a (100)-oriented monoclinic AuNi₃P₂ surface (space group C2/m, No. 12) was studied in ML-r²SCAN, where its E_surf equals 0.98 J m-2.